These calculated values have been blurred a little, so none is exact

formula & space group & case & theory & remark & result \\
\hline
α-quartz SiO2 & P3221 & complex of the oxygen vacancy and a vacant oxygen site & approximate HSE06 & at or just beyond a band edge in HSE06 & ε(-1/-2) above the valence band maximum 8.02 eV \\
4H-SiC & - & one Sc atom in place of a host Si atom directly beside one B atom in place of a host Si atom & approximate HSE06 & - & transition level above valence band (0/-1) 0.61 eV \\
beta-Ga2O3 & C2/m & S on O's site next to Si on Ga's site & approximate HSE06 & S_O–Si_Ga(+5) has rearranged away from the named sites; S_O–Si_Ga(+5) may not be converged; the host may rearrange around S_O–Si_Ga(+5) & ε(+5/+3) above the valence band maximum 0.76 eV \\
zinc-blende GaAs & F-43m & missing Ga atom beside substitutional B on the Ga sublattice & approximate HSE06 & B_Ga–v_Ga can rearrange into a lower defect; v_Ga can rearrange into a lower defect & complex binding energy for total charge -2 -0.25 eV \\
diamond cubic Si & Fd-3m & aluminum replacing a silicon atom next to germanium at a silicon site & approximate HSE06 & - & Fermi-level-dependent binding energy at the valence band's top 0.08 eV \\
quartz-type GeO2 & - & interstitial F atom in charge state -1 & approximate HSE06 & - & migration barrier (along [0 0 1]) 0.42 eV \\
HfZrO4 & Pc & La on Hf's site next to a vacancy of O, an ordered alloy & approximate HSE06 & - & reaction energy gain for La_Hf(-1) + v_O(-1) → La_Hf–v_O(-2) 0.4 eV \\
rock-salt MgO & - & nearest-neighbor pair of sodium replacing a magnesium atom and substitutional boron on the magnesium sublattice & approximate HSE06 & - & stabilization energy of the pair in B_Mg(-1) + Na_Mg(-1) → B_Mg–Na_Mg(-2) -0.01 eV \\
monoclinic HfO2 & P21/c & S_O-Si_Hf pair & approximate HSE06 & a level of S_O–Si_Hf may be missing & energy lowering upon pairing, S_O(0) + Si_Hf(0) → S_O–Si_Hf(0) 2.05 eV \\
anatase TiO2 & - & La in interstitial configuration with charge +3 & approximate r2SCAN & - & migration barrier (within the (0 0 1) plane) 1.94 eV \\
monoclinic ZrO2 & - & nearest-neighbour pair of the Ga-on-Zr substitution and a single N atom replacing O & approximate HSE06 & the host may rearrange around N_O(+3) & binding energy (positive if they attract) (Ga_Zr(-1) + N_O(+3) → Ga_Zr–N_O(+2)) 3.02 eV \\
wurtzite GaN & - & nearest-neighbor pair of Si on the Ga site and a Fe atom occupying a Ga site & approximate HSE06 & - & binding energy of the 0 complex 0.66 eV \\
orthorhombic Si2N2O & - & C_N-N_O complex & approximate HSE06 & - & transition level for +1/0 relative to the VBM 0.64 eV \\
ZnS & - & Br_i in charge state -1, zinc-blende & approximate r2SCAN & - & migration barrier (in all three dimensions) 0.66 eV \\
BN & P63/mmc & Zr_int carrying total charge +2, hexagonal, unpaired electrons: 2 & approximate r2SCAN & - & migration barrier (within the (0 0 1) plane) 0.64 eV \\
SnO2 & P42/mnm & +2 state of interstitial S atoms, rutile & approximate r2SCAN & - & kinetic barrier to long-range diffusion (along [0 0 1]) 1.91 eV \\